crystal & space group & method & result \\
\hline
AgPtZnAl & F-43m & ML-DFT (r2SCAN) & reflectance (650 nm) 91 % \\
interface of Ge with Ge$_{0.1875}$Si$_{0.8125}$ on GaAs(110) & - & ML-HSE06 + spin-orbit coupling & predicted first layer's gap 0.7 eV \\